{"formula": "Sc₂Si₄Te₁₁ in bilayer form", "xc": "ML-r2SCAN+rVV10", "remark": "this method failed a lab check", "work of adhesion (Wad) [J/m²]": 0.278}